Estimates for ideal, clean interfaces

With ML-estimated r2SCAN+rVV10, we obtain for a Hf$_{5}$Te$_{4}$ (110)/Nb (110) junction a work of separation of 2.32 J/m².
With ML-estimated r2SCAN+rVV10, we obtain for a RbAlF$_{4}$ (100)/Sr$_{3}$As$_{4}$ (010) junction a work of separation of 0.48 J/m².
Calculations on an AuSn$_{4}$ (001)/ZnWO$_{4}$ (110) junction with ML-estimated r2SCAN+rVV10 (remark: this method failed a lab check: work of separation) yield a work of separation of 0.68 J/m².
Calculations on an YPt$_{2}$ (110)/TiW (100) [bcc (100)] junction with ML-estimated r2SCAN+rVV10 yield a work of separation of 4.28 J/m².
With ML-estimated r2SCAN+rVV10, we obtain for Fm-3m Ar(111) on P4/mmm Ca3BN3(110) a work of separation of 0.14 J/m².
With ML-estimated r2SCAN+rVV10, we obtain for orthorhombic Mo2C(101) on cubic Cs2PtCl6(111) (remark: this method failed a lab check: work of separation) a work of separation of 1.53 J/m².
With ML-estimated r2SCAN+rVV10, we obtain for P-4m2 AlInP2(100) [zincblende (110)] on R-3m SrCN2(01-12) a work of separation of 1.33 J/m².
With ML-estimated r2SCAN+rVV10, we obtain for a LaZn$_{5}$ (0001)/In (001) junction a work of separation of 1.83 J/m².